Wherever a method is named below, the value is a machine-learned estimate of what it would give, not a calculation or measurement. Some random noise has been added.

The ML-HSE06 prediction for the binding energy (drop in energy from two distant neutral defects to one neutral pair) of one H atom in an interstitial position directly beside Cd on a host lattice site in Ge is 1.9 eV.
In ML-HSE06, the pairing energy (isolated neutral defects minus neutral pair, positive if bound) associated with a pair of adjacent defects in SiGe (F-43m) comprising Al on the Ge sublattice and interstitial Fe is about 1.1 eV.
For one vanadium atom in an interstitial position attached to a monovacancy with three Te substituted in its first shell in germanium, the ML-HSE06 trap binding energy (last interstitial only, all species neutral, positive if trapped) is about 1.47 eV.
At the ML-HSE06 level, the complex binding energy (sum of the two neutral formation energies minus that of the neutral pair) for the first-neighbour pair formed by Cr at an interstitial site and F at an interstitial site in germanium is 0.89 eV.
The ML-HSE06 prediction for the sequential binding energy (energy with which the preformed neutral cluster holds one further neutral interstitial) of one Fe atom in an interstitial position held at a complex of one vacancy and one In on adjoining lattice sites in silicon is 2.7 eV.
What does ML-HSE06 give for the interstitial-to-cluster binding energy of a vacant site bordered by four Ga in substitutional positions in germanium with one H atom in an interstitial position attached (remark: all defects neutral)? 1.92 eV.
Using ML-HSE06, we find that the defect binding energy (pair and separate parts all uncharged, positive means bound) for a single Ge vacancy paired with Zr substituting for Ge at nearest-neighbour distance in SiGe (F-43m) is 2.6 eV.
Using ML-HSE06, we find that the neutral-state binding energy for the Pd interstitial and one W atom in place of a host Si atom side by side in SiGe, ordered as zinc blende (the real alloy is random) is 2.69 eV.
Within ML-HSE06, the cluster binding energy (isolated neutral vacancy and dopants minus the neutral cluster) for a vacancy decorated with two Be and two Bi on adjacent substitutional sites in Si (Fd-3m) comes to about 7.3 eV.
What does ML-HSE06 give for the defect-pair binding energy of the first-neighbour pair formed by one Co atom in place of a host Si atom and Y at a site normally held by Si in Si (remark: all defects neutral)? about 1.8 eV.
The entry for germanium containing an interstitial Pt atom attached to the vacancy-centred Mg4V cluster records the ML-HSE06 neutral-interstitial binding energy as about 3.25 eV.
For SiGe (F-43m) with the C_Si substitutional defect sitting right next to the S_i defect, the binding energy (drop in energy from two distant neutral defects to one neutral pair) expected from ML-HSE06 is 0.6 eV.
The table lists the ML-HSE06 pairwise binding energy for the 1NN complex of Mg occupying one Si site with the Ni_Si substitutional defect in Si (Fd-3m) (remark: all defects neutral) as 1.4 eV.
If ML-HSE06 is used for the complex formed when the Co_i defect joins a dopant-vacancy complex of composition Se4V in germanium, the resulting trapping energy (energy released when the neutral cluster binds one more neutral interstitial) is 1.54 eV.
The ML-HSE06 result for the complex binding energy (sum of the two neutral formation energies minus that of the neutral pair) of Mo on the Ge sublattice as a nearest neighbour of an interstitial vanadium atom in germanium is 2.3 eV.
For a defect pair in SiGe with the Sn_Si substitutional defect next to the Nb_Si substitutional defect, ML-HSE06 gives the neutral complex binding energy as about 0.26 eV.
The neutral complex binding energy that ML-HSE06 assigns to Ge (Fd-3m) with a single Mn interstitial sitting right next to the C_i defect is about 2.4 eV.
[ML-HSE06] The binding energy (energy released when two neutral defects form a neutral pair) for the first-neighbour pair formed by a single Ni interstitial and In on a host lattice site in germanium is about 1.3 eV.
